At the ML-r2SCAN level, Ni5Co6Sn [Immm] shows a log moment slope with log volume of 0.60. According to ML-r2SCAN, Pt₄Co₂Zn₂Mn [Pmmm, No. 47] has a log moment slope with log volume of 0.42. According to ML-r2SCAN+U, PaFeO₄ [P2₁/c, No. 14] has a log moment slope with log volume of 0.09. At the ML-r2SCAN level, Al₂PtGaFe₂Ti₂ [P4̄m2, No. 115] shows a log moment slope with log volume of 2.76. At the ML-r2SCAN+U level, Fe₄MgLa₃Sr₂O₁₅ [I4/mmm, No. 139] shows a log moment slope with log volume of 0.22. According to ML-r2SCAN+U, CrAlNiO₄ [Imma, No. 74] has a log moment slope with log volume of 0.20. At the ML-r2SCAN+U level, V₂MnTeSe₇ [P1̄, No. 2] shows a log moment slope with log volume of 0.37. According to ML-r2SCAN, OsIrGdCe [P4/mmm, No. 123] has a log moment slope with log volume of 0.24. According to ML-r2SCAN, AlZnRu₂Fe₂Ti₂ [P4̄m2, No. 115] has a log moment slope with log volume of 1.70. At the ML-r2SCAN level, PdCu₄Nb [F4̄3m, No. 216] shows a log moment slope with log volume of 3.70. At the ML-r2SCAN+rVV10 level, Si4H13N3NiO6V2 [P-1] shows a log moment slope with log volume of 0.05. According to ML-r2SCAN, Ir₂ScBa₃O₉ [P3̄m1, No. 164] has a log moment slope with log volume of 0.19. According to ML-r2SCAN, NiCrCaAs₂ [I4̄m2, No. 119] has a log moment slope with log volume of 0.78. According to ML-r2SCAN+U, RhNiTeO₆ [P4₂nm, No. 102] has a log moment slope with log volume of 0.27. According to ML-r2SCAN+U, Ru₂MnO₅ [Cmcm, No. 63] has a log moment slope with log volume of 0.34. According to ML-r2SCAN+U, CoMgF₄ [C2/c, No. 15] has a log moment slope with log volume of 0.01.